Estimates from a network trained on simulations (not calculations).

Within ML-DFT-r2SCAN, Ca2V2O7 (calcium pyrovanadate) (C2/m) is found to have an ε_ionic of 6.8.
Within ML-r2SCAN+rVV10, Al3Cl2H6MgO6 (P4/n) is found to have a highest long-wavelength LO phonon frequency ω_LO of 3778 1/cm.
AlCCa3F20Y5 (P2_12_12_1) (at 300 K) was studied in ML-DFT-r2SCAN, where its lattice thermal conductivity κ_L equals 1.58 W/mK.
Within ML-DFT-r2SCAN, La3Si7Zn2 (R-3m) is found to have a C33 of 148 GPa.